These calculated values have been blurred a little, so none is exact

approximate HSE06 gives the H interstitial directly beside substitutional F on the O site in monoclinic HfO2 [P21/c] a binding energy (positive if they attract) (F_O(+1) + H_i(+1) → F_O–H_i(+2)) of -0.26 eV.
approximate HSE06 gives Al in place of one Si atom next to substitutional N on the O sublattice in zircon-type ZrSiO4 (remark: Al_Si–N_O(+6) has rearranged away from the named sites; Al_Si–N_O(+6) may not be converged; N_O(+5) can rearrange into a lower defect; N_O(+5) may not be converged; the host may rearrange around N_O(+5)) a binding energy evaluated at the valence band's top of 5.23 eV.
approximate HSE06 predicts that the first-neighbour pair formed by substitutional N on the O site and a single C atom replacing O in alpha-Al2O3 [R-3c] has a 0/-1 charge-state transition energy above the VBM of 4.43 eV.
approximate HSE06 predicts that magnesium at an aluminum site beside substitutional calcium on the lanthanum sublattice in rhombohedral LaAlO3 [R-3c] (remark: the host may rearrange around Ca_La–Mg_Al(+2)) has a binding energy (positive if they attract) (Fermi level at the valence band's top) of 0.46 eV.
approximate HSE06 gives B on Si's site next to Si on Hf's site in hafnon (HfSiO4) (remark: the host may rearrange around B_Si–Si_Hf(+2)) a ε(+2/0) − E_V of 0.35 eV.
approximate HSE06 predicts that Mg on Si's site in beta-Si3N4 has a transition level above valence band (0/-1) of 1.15 eV.
approximate r2SCAN gives the +2 state of interstitially diffusing Ge in Si2N2O [Cmc21] (orthorhombic) a migration barrier (along [0 0 1]) of 1.24 eV.
approximate HSE06 gives the Al_Zr-N_O pair in monoclinic ZrO2 [P21/c] (remark: the host may rearrange around Al_Zr–N_O(0)) a ε(0/-2) − E_V of 2.54 eV.